# Predictions of a model fitted to DFT

ML-DFT (r2SCAN) gives orthorhombic iron sulfide (FeS) (Pnma) an average linear thermal expansion coefficient at 300 K of 14.4 ppm/K.
ML-r²SCAN+U+rVV10 gives the (100) surface of BaV2O6 (P-1) a specific surface energy of 0.58 J/m2.